# Output of a DFT surrogate for real and hypothetical materials

crystal & symmetry & theory & VB1–VB2 splitting [eV] \\
\hline
orthorhombic BeCaKCl$_{5}$ & Ima2, No. 46 & ML-r2SCAN+rVV10 & 0.007 \\
triclinic CeLi$_{9}$Sb$_{3}$As & P1, No. 1 & ML-r2SCAN & 0.101 \\